Task: estimate the ML-r²SCAN+rVV10 result for a (010)-oriented C13H10N2O8 surface (P-1) (from the bulk band edges).
Answer: ionization potential 6.37 eV

Q: What does ML-r2SCAN meta-GGA give for a (101)-oriented Cu2Ba2GeO2Se2 surface (I4/mmm) (from the bulk band edges)?
A: The ionization potential is 3.17 eV.